Output of a DFT surrogate (not simulated directly).

* Fe5B2N2F10 (P21): ML-HSE06 predicted minimum direct energy gap 3.03 eV
* ordered InTe$_{0.5}$S$_{2.5}$ (P2$_{1}$/c): ML-r2SCAN+rVV10 predicted minimum direct energy gap 1.80 eV
* IrIn6Cl10 (P-1): ML-HSEsol predicted minimum direct energy gap 1.55 eV
* TlGaF$_{6}$ (R$\bar{3}$): ML-r2SCAN predicted minimum direct energy gap 3.67 eV
* Cd$_{7}$Be$_{2}$Sb$_{2}$Te$_{6}$ (R$\bar{3}$m): ML-HSE06 predicted minimum direct energy gap 1.23 eV
* Rb$_{2}$CuFeF$_{6}$ (Fm$\bar{3}$m): ML-r2SCAN+U predicted minimum direct energy gap 0.72 eV
* Ba$_{2}$MgO$_{2}$F$_{2}$ (P4mm): ML-HSE06 predicted minimum direct energy gap 4.67 eV
* CoAlF6 (C2, No. 5): ML-HSE06 predicted minimum direct energy gap 4.06 eV
* Li2MoO4 (R-3): ML-r2SCAN+U predicted minimum direct energy gap 4.92 eV
* Ba2CrLuO5 (C2/m): ML-HSE06 predicted minimum direct energy gap 3.89 eV
* Ag2MgZrTe3S (Cm): ML-HSE06 predicted minimum direct energy gap 1.64 eV
* La$_{2}$SiCl$_{2}$ (R$\bar{3}$m): ML-HSE06 predicted minimum direct energy gap 0.84 eV
* AlLaTe$_{2}$Se (Pnma): ML-r2SCAN+rVV10 predicted minimum direct energy gap 1.18 eV
* Cs$_{2}$BeTiS$_{4}$ (Fddd): ML-HSE06 predicted minimum direct energy gap 3.32 eV
* ZnIn$_{3}$Ga$_{9}$SnN$_{14}$ (R3m): ML-r2SCAN predicted minimum direct energy gap 0.85 eV
* Mg$_{4}$Te$_{3}$MoPd$_{4}$O$_{24}$ (C2): ML-HSE06 predicted minimum direct energy gap 3.09 eV